Surrogate-model predictions

ML-HSE06 predicts that S on Ge's site next to interstitial O in diamond-cubic Ge (Fd-3m) (remark: shallow levels aren't counted) has a (+/2+) thermodynamic transition level above the valence band edge of 0.28 eV.
surrogate HSE06 predicts that N on O's site next to Ti on Ge's site in alpha-quartz GeO2 (P3121) (remark: shallow levels aren't counted) has a (2+/3+) thermodynamic transition level above the valence band edge of 0.69 eV.
ML-predicted HSE06 predicts that a vacancy–W defect pair (v_Al–W_Al) in sapphire (Al2O3) (remark: shallow levels aren't counted) has a (3-/2-) thermodynamic transition level above the valence band edge of 6.51 eV.
ML-predicted HSE06 gives a Sc–O defect pair (Sc_Si–O_C) in 4H-SiC (P63mc) (remark: shallow levels aren't counted) a (0/+) thermodynamic transition level above the valence band edge of 2.52 eV.